Estimates, from a fitted model

# ML-estimated electrical resistivity [μΩ cm]; ML-estimated formation energy [eV/atom]; ML-estimated thermal conductivity [W/(m K)]
VPdGe = 218 -0.39 4.14
WPtSi (Pnma) = 149 -0.40 8.5
CaAl$_{2}$Pb (Cmcm) = 40.9 -0.33 20.3
La3Te = 104 -0.91 8.6
Nb2AsO = 201 -1.43 9.3
Mn$_{2}$AlTi$_{2}$ = 75 -0.33 16.2
GdPb = 47.3 -0.70 17.4
Y$_{5}$Zr$_{6}$ = 68 -0.08 13.6
Hf$_{0.6}$Ti$_{0.4}$H$_{2}$ = 51 -0.48 20.1
Ba3B4 (P63/m) = 168 -0.20 2.78
Na2Mg0.94Sn0.06Pb = 382 -0.24 1.22
BaAl$_{12}$Rh$_{7}$ = 43.1 -0.80 20.7
Sr2Mg3Pt9As7 = 62 -0.71 13.0
Hf2InC0.2N0.8 = 46.2 -1.08 19.6
YGd$_{6}$ = 142 -0.09 6.9
MgAl9Co2 (P6/mmm) = 20.6 -0.30 39.4